# ML estimates for materials that may not exist (not simulated directly)

Task: estimate the ML-DFT-HSE06 result for the LiAl2O4H(0001) surface [P-3m1] (from the bulk band edges).
Answer: IP 5.07 eV

Task: estimate the ML-r2SCAN with HSE06 band edges result for Mg on Ga's site in ZnGaAsS [R3m] (in the growth that favours it most) (remark: further charges may be stable).
Answer: defect formation energy at mid-gap 0.70 eV